formula; method; remark; result
a-Se0.74As0.16Si0.1; ML-HSE; a learned potential made the glass; predicted bandgap without tail states 2.36 eV
amorphous Si82La15Al3 oxynitride with 19% N; ML-HSE; a learned potential made the glass; predicted bandgap with tail states 4.72 eV
a-Ta0.53Si0.47Ox; ML-r²SCAN; a learned potential made the glass; predicted bandgap with tail states 3.95 eV
amorphous aluminum silicon oxynitride (Al0.74Si0.26O0.832N0.532); ML-r²SCAN; a learned potential made the glass; predicted bandgap with tail states 3.18 eV
amorphous As85Ti15 oxynitride with 23% N; ML-r²SCAN; a learned potential made the glass; predicted bandgap with tail states 2.11 eV
a-Te0.54S0.27Ge0.12As0.07; ML-HSE; a learned potential made the glass; predicted bandgap without tail states 1.59 eV
amorphous silicon aluminum strontium oxynitride (Si0.73Al0.21Sr0.06O0.976N0.573); ML-HSE; a learned potential made the glass; predicted bandgap with tail states 4.54 eV
a-Ta0.6Al0.4Ox; ML-HSE; a learned potential made the glass; predicted bandgap with tail states 4.79 eV
a-Se0.51Te0.23Al0.18Ge0.08; ML-r2SCAN+D3; a learned potential made the glass; predicted bandgap without tail states 1.35 eV
amorphous silicon magnesium oxynitride (Si0.81Mg0.19O1.001N0.539); ML-r²SCAN; a learned potential made the glass; predicted bandgap with tail states 3.51 eV
a-Se0.59S0.24Sb0.17; ML-r2SCAN+D3; a learned potential made the glass; predicted bandgap without tail states 1.27 eV
amorphous Ta47Ca39Si14 oxide; ML-HSE; a learned potential made the glass; predicted bandgap with tail states 5.04 eV
a-Ta0.54Ti0.4Si0.06Ox; ML-HSE; a learned potential made the glass; predicted bandgap with tail states 4.22 eV
a-Ge0.81Sc0.1Ta0.09Ox; ML-r²SCAN; a learned potential made the glass; predicted bandgap with tail states 3.73 eV
a-Ge0.49S0.21Te0.16Ga0.14; ML-HSE; a learned potential made the glass; predicted bandgap without tail states 1.62 eV
a-Si0.63Al0.32Ti0.05Ox; ML-r²SCAN; a learned potential made the glass; predicted bandgap with tail states 3.39 eV
amorphous Sb71Sr20Ta9 oxide; ML-r²SCAN; a learned potential made the glass; predicted bandgap with tail states 2.83 eV
amorphous silicon aluminum yttrium oxynitride (Si0.6Al0.32Y0.08O1.617N0.122); ML-HSE; a learned potential made the glass; predicted bandgap with tail states 5.11 eV
amorphous aluminum silicon yttrium oxynitride (Al0.48Si0.43Y0.09O1.205N0.34); ML-r²SCAN; a learned potential made the glass; predicted bandgap with tail states 3.59 eV
a-Al0.67Si0.27Sr0.06Ox; ML-HSE; a learned potential made the glass; predicted bandgap with tail states 5.42 eV
a-S0.43Te0.32Si0.14As0.11; ML-r2SCAN+D3; a learned potential made the glass; predicted bandgap without tail states 1.50 eV
amorphous As72Si28; ML-r2SCAN+D3; a learned potential made the glass; predicted bandgap without tail states 1.53 eV
amorphous silicon yttrium oxynitride (Si0.62Y0.38O1.185N0.416); ML-r²SCAN; a learned potential made the glass; predicted bandgap with tail states 3.69 eV
amorphous Si71Mo18Ta11 oxynitride with 33% N; ML-r²SCAN; a learned potential made the glass; predicted bandgap with tail states 2.14 eV